Re(0001) on Li2O(110) (antifluorite structure) | ML-r2SCAN+rVV10 (remark: this method failed a lab check) | contact angle (CA) 127 degrees
Cu3Au(111) on Mo2N(100) | ML-r2SCAN+rVV10 (remark: this method failed a lab check) | contact angle (CA) 35 degrees
Co(0001) on C49-structured TiSi2(111) | ML-r2SCAN+rVV10 (remark: this method failed a lab check) | contact angle (CA) 65 degrees
Pt(111) on TaN-terminated ε-TaN-structured TaN(0001) | ML-r2SCAN+rVV10 (remark: this method failed a lab check) | contact angle (CA) 74 degrees
Ca(111) on Nb2O5(100) (B-type pentoxide structure) | ML-r2SCAN+rVV10 (remark: this method failed a lab check) | contact angle (CA) 0 degrees
Ni(001) on B-terminated TaB2(0001) | ML-r2SCAN+rVV10 (remark: this method failed a lab check) | contact angle (CA) 54 degrees
Ag(111) on Al-ended Ti2AlC(0001) (211 MAX structure) | ML-r2SCAN+rVV10 (remark: this method failed a lab check) | contact angle (CA) 28 degrees
Bi(0001) on rutile-structured SiO2(100) | ML-r2SCAN+rVV10 (remark: this method failed a lab check) | contact angle (CA) 105 degrees